# Learned estimates of DFT results for known or invented materials

ML-r2SCAN+rVV10 predicts that ML platinum ditelluride contacted by tin(100) has an energy per unit area to separate the interface into unrelaxed slabs of 0.53 J/m^2.

ML-r2SCAN+rVV10 predicts that ML hafnium diselenide contacted by chromium(110) has an energy per unit area to separate the interface into unrelaxed slabs of 1.88 J/m^2.

ML-r2SCAN+rVV10 gives ML molybdenum ditelluride contacted by palladium(111) an energy per unit area to separate the interface into unrelaxed slabs of 1.59 J/m^2.

ML-r2SCAN+rVV10 gives monolayer MoSi2N4 on As(01-12) an energy per unit area to separate the interface into unrelaxed slabs of 0.32 J/m^2.

ML-r2SCAN+rVV10 gives ML germanium selenide contacted by palladium(100) an energy per unit area to separate the interface into unrelaxed slabs of 2.93 J/m^2.

ML-r2SCAN+rVV10 predicts that monolayer Sb2Te3 on Td-MoTe2 has an energy per unit area to separate the interface into unrelaxed slabs of 0.27 J/m^2.

ML-r2SCAN+rVV10 gives monolayer GaTe on Hf(0001) an energy per unit area to separate the interface into unrelaxed slabs of 1.83 J/m^2.

ML-r2SCAN+rVV10 predicts that ML bismuth oxyiodide contacted by vanadium disulfide has an energy per unit area to separate the interface into unrelaxed slabs of 0.26 J/m^2.

ML-r2SCAN+rVV10 gives ML lead iodide contacted by silver(100) an energy per unit area to separate the interface into unrelaxed slabs of 0.40 J/m^2.

ML-r2SCAN+rVV10 gives ML germanium monosulfide contacted by iridium ditelluride an energy per unit area to separate the interface into unrelaxed slabs of 0.34 J/m^2.

ML-r2SCAN+rVV10 gives ML zirconium triselenide contacted by thallium(0001) an energy per unit area to separate the interface into unrelaxed slabs of 0.90 J/m^2.

ML-r2SCAN+rVV10 predicts that ML hafnium diselenide contacted by titanium(11-20) has an energy per unit area to separate the interface into unrelaxed slabs of 2.80 J/m^2.

ML-r2SCAN+rVV10 predicts that monolayer BiOBr on Cd(0001) has an energy per unit area to separate the interface into unrelaxed slabs of 0.33 J/m^2.

ML-r2SCAN+rVV10 gives ML zirconium disulfide contacted by cobalt(0001) an energy per unit area to separate the interface into unrelaxed slabs of 1.44 J/m^2.

ML-r2SCAN+rVV10 predicts that ML tin selenide contacted by platinum ditelluride has an energy per unit area to separate the interface into unrelaxed slabs of 0.39 J/m^2.

ML-r2SCAN+rVV10 gives ML molybdenum ditelluride contacted by nickel disilicide (111) an energy per unit area to separate the interface into unrelaxed slabs of 0.44 J/m^2.

ML-r2SCAN+rVV10 predicts that ML gallium telluride contacted by zirconium nitride (100) has an energy per unit area to separate the interface into unrelaxed slabs of 1.00 J/m^2.

ML-r2SCAN+rVV10 gives ML bismuth selenide contacted by cobalt disilicide (110) an energy per unit area to separate the interface into unrelaxed slabs of 1.50 J/m^2.

ML-r2SCAN+rVV10 gives ML zirconium disulfide contacted by niobium carbide (100) an energy per unit area to separate the interface into unrelaxed slabs of 1.06 J/m^2.

ML-r2SCAN+rVV10 predicts that monolayer HfS2 on Mo(100) has an energy per unit area to separate the interface into unrelaxed slabs of 2.70 J/m^2.

ML-r2SCAN+rVV10 predicts that ML tin disulfide contacted by aluminum(100) has an energy per unit area to separate the interface into unrelaxed slabs of 7.55 J/m^2.

ML-r2SCAN+rVV10 gives monolayer SnS on VS2 an energy per unit area to separate the interface into unrelaxed slabs of 0.40 J/m^2.

ML-r2SCAN+rVV10 predicts that ML bismuth telluride contacted by zirconium ditelluride has an energy per unit area to separate the interface into unrelaxed slabs of 0.25 J/m^2.

ML-r2SCAN+rVV10 predicts that ML zirconium trisulfide contacted by palladium(110) has an energy per unit area to separate the interface into unrelaxed slabs of 2.25 J/m^2.

ML-r2SCAN+rVV10 predicts that ML bismuth telluride contacted by indium(001) has an energy per unit area to separate the interface into unrelaxed slabs of 0.42 J/m^2.

ML-r2SCAN+rVV10 gives monolayer GeS on Cr(110) an energy per unit area to separate the interface into unrelaxed slabs of 4.61 J/m^2.

ML-r2SCAN+rVV10 gives ML WSi2N4 contacted by tin(101) an energy per unit area to separate the interface into unrelaxed slabs of 0.29 J/m^2.

ML-r2SCAN+rVV10 gives ML antimonene contacted by iridium(100) an energy per unit area to separate the interface into unrelaxed slabs of 2.55 J/m^2.

ML-r2SCAN+rVV10 predicts that ML gallium(II) sulfide contacted by zirconium silicon sulfide has an energy per unit area to separate the interface into unrelaxed slabs of 0.26 J/m^2.

ML-r2SCAN+rVV10 gives ML bismuth oxychloride contacted by niobium(110) an energy per unit area to separate the interface into unrelaxed slabs of 1.04 J/m^2.

ML-r2SCAN+rVV10 gives ML WSSe (S side down) contacted by PtTe an energy per unit area to separate the interface into unrelaxed slabs of 0.33 J/m^2.

ML-r2SCAN+rVV10 gives monolayer WSi2N4 on Cu(111) an energy per unit area to separate the interface into unrelaxed slabs of 0.45 J/m^2.